Approximate values from a learned model for known or invented materials:

orthorhombic Li2GaAlO4 (Pmn21) | ML-PBEsol+U (remark: without LO-TO splitting) | highest zone-center phonon frequency 787 cm⁻¹
4H-SiC(000-1)–Ta3B4 interface | ML-r2SCAN | interface energy 2.22 J/m²
interface of Hg0.625Zn0.375S0.8125Te0.1875 with In0.4375Al0.1875Ga0.375As0.375P0.625, (110) orientation, at the in-plane lattice constant of Hg0.25Cd0.75S0.4375Se0.5625 | ML-HSE06 with spin–orbit coupling (remark: this method failed a lab check) | electron barrier from the first layer into the second 0.61 eV
amorphous GaTeSe (atomic ratio Ga:Te:Se = 7:69:24) | ML-r²SCAN+rVV10 (remark: a learned potential made the glass) | formation energy 0.01 eV/atom
Pt3Ge4IrTe4 (Immm) | ML-r²SCAN+rVV10 | bulk modulus 123 GPa
monoclinic NaMoP2O7 (P21) | ML-r²SCAN+U | formation energy -2.42 eV per atom
tetragonal KTlIn2Se4 (P4/mcc), (001) surface | ML-r2SCAN | surface energy 0.21 J/m²
orthorhombic MnAlFe6H (Pmm2) | ML-r2SCAN | bulk modulus 139 GPa
rhombohedral Ge5TeS4 (R3m) | ML-r2SCAN | formation energy -0.13 eV per atom
amorphous Ge–Ta–Mg–O–N (20.9 at.% Ge, 10.3 at.% Ta, 5.5 at.% Mg, 44.4 at.% O and 19 at.% N) | an ML model of a learned potential | density 5.16 g/cm³
ML WSi2N4 contacted by NbS2 | ML-r²SCAN+rVV10 | unrelaxed work of separation 0.33 J/m²
monoclinic BaPO2(AsO4) (P21/c), (11-2) surface, from the bulk band edges | ML-r2SCAN | ionization potential 7.82 eV
ThS2 (P-3m1), interstitial S, in the growth that favours it most | ML-r²SCAN+rVV10 with HSE06 band edges (remark: further charges may be stable) | formation energy with Fermi level in mid gap 1.05 eV
Pt27Cu5 (I4/mmm) | ML-r2SCAN | formation energy -0.06 eV per atom
TiGe2 on AlN(000-1) | ML-r²SCAN with HSE06 band edges (remark: this method failed a lab check) | electron barrier 2.39 eV
rhombohedral BS (R-3m), P substitutional on S (P(S)) | ML-DD-RSH-CAM (remark: further charges may be stable) | transition level above valence band (0/-1) 1.02 eV
GaAs0.625Sb0.375/HgTe0.1875Se0.8125 on GaAs(001) | ML-HSE06 with spin–orbit coupling (remark: this method failed a lab check) | hole barrier from the first layer into the second 0.16 eV
orthorhombic Rb2Li3GaS4 (Ibam) | ML-r²SCANh (remark: without LO-TO splitting) | highest zone-center phonon frequency 428 cm⁻¹
interface of SiGe (Ge fraction 0.71875) with Si0.15625Ge0.78125Sn0.0625, (001) orientation, at the in-plane lattice constant of Si0.75Ge0.25 | ML-HSE06 with spin–orbit coupling (remark: this method failed a lab check) | hole barrier from the first layer into the second -0.27 eV
orthorhombic Mg2ZnTe2Se (Cmc21), (010) surface, from the bulk band edges | ML-r²SCAN+rVV10 | ionization potential 6.07 eV
crystalline Ga3Ta/amorphous Al2O3 interface | ML-r2SCAN (remark: a learned potential made the glass) | unrelaxed work of separation 0.93 J/m²
rhombohedral InGe9 (R-3m) | ML-r²SCAN+rVV10 | bulk modulus 66 GPa
trigonal MgTaPO6 (P-31c) | ML-r2SCAN | mean electron effective mass 1.17 electron masses
amorphous Si42La40Y18 oxide | ML-HSE06 (remark: a learned potential made the glass) | estimated gap with tail states 5.64 eV